Note: every value here is a machine-learned estimate of the named method's result; none was calculated or measured. Some random noise has been added.

Next is a complex of a Cd substitutional on Ge and a S substitutional on Si in zinc-blende Si0.5Ge0.5 (alloy with ordered site occupancy), where surrogate hybrid DFT (HSE06) puts the binding energy (positive if they attract) (between neutral defects) at 2.51 eV.
Estimated bulk-to-interface segregation energy for the S-on-Si substitution at the boundary between Si(100) and a film of a-La2O3 (remark: an idealized interface; a learned potential made the glass) (surrogate DFT (r2SCAN)): about -0.6 eV.
Next is Ti-terminated TiB2(0001) covered first with 1.4e15 Mn atoms per square centimetre and then with Zr(0001) (remark: not checked against measurements), where surrogate DFT (r2SCAN) puts the work of adhesion (energy per area to part the interface into relaxed surfaces, leaving the impurity where the energy is lower) at 4.6 J m⁻².
We report the surrogate DFT (r2SCAN) solute segregation energy (energy with the dopant at its preferred interface site less that with it in the semiconductor) for Mg at a site normally held by Si at the plane of contact between ScRh3 (relaxed from COD 2310176) and Si(100) (remark: an idealized interface) as -3.37 eV.
We report the surrogate r2SCAN+rVV10 impurity-modified work of separation for the Pb(111)/AlPO4(10-12) interface after the addition of O impurities at 1.1e15 cm⁻² (remark: this method failed a lab check: a work of adhesion's change between two substrates) as about 0.11 J m⁻².
Note that the surrogate hybrid DFT (HSE06) binding energy (positive if they attract) (between neutral defects) for the Au(i)–Li(i) pair in gallium(III) antimonide (GaSb) is 1.2 eV.
Result for Pb(111) on Nb-terminated NbB2(0001) with B impurities at 4.0e14 cm⁻² between them (remark: not checked against measurements), surrogate DFT (r2SCAN) level, relaxed work of separation (impurity left on the energetically preferred surface): 2.10 J m⁻².
The surrogate hybrid DFT (HSE06) value of the binding energy (positive if they attract) (between neutral defects) for the (Na_{La} + Au_{Al}) complex in rhombohedral LaAlO₃ is 1.1 eV.
